Neural-network predictions for possibly hypothetical materials (not first-principles results)

When RbCl(100)/AlSb(110) is calculated with ML-r²SCAN+rVV10 (remark: this method failed a lab check), the separation work is 0.22 J/m2.
When Fm-3m AcH2(111) on P-3m1 HfS2(0001) is calculated with ML-r²SCAN+rVV10 (remark: this method failed a lab check), the separation work is 1.38 J/m2.
When hexagonal GaN(11-20)/BaGeF<sub>6</sub>(10-10) is calculated with ML-r²SCAN+rVV10 (remark: this method failed a lab check), the separation work is 0.54 J/m2.
When PbSe(110)/tetragonal BaTiO<sub>3</sub>(210) is calculated with ML-r²SCAN+rVV10 (remark: this method failed a lab check), the separation work is 0.88 J/m2.